Machine-learning estimates, not calculations

Compound; Method; Remark; W_sep [J/m^2]
film of cubic NbIr3(110) on tetragonal Cu2ZnSnSe4(100); ML-estimated r²SCAN+rVV10; this method failed a lab check: work of separation; 2.87
P-62m TaN(11-20) on Pm-3m SrHg(110); ML-estimated r²SCAN+rVV10; -; 1.75
film of orthorhombic Ti3B4(001) on orthorhombic IrSi(101); ML-estimated r²SCAN+rVV10; -; 3.85
film of orthorhombic Cs2S3(010) on cubic NaCl(100); ML-estimated r²SCAN+rVV10; -; 0.22
film of orthorhombic Cu2GeTe3(010) on cubic Ag(100); ML-estimated r²SCAN+rVV10; -; 0.99
film of trigonal PdTe2(0001) on cubic CoAl(111); ML-estimated r²SCAN+rVV10; -; 3.28
film of monoclinic AlNbO4(001) on cubic PbF2(111); ML-estimated r²SCAN+rVV10; -; 0.76
film of hexagonal Tm(10-11) on hexagonal Mo2GaC(0001); ML-estimated r²SCAN+rVV10; -; 3.85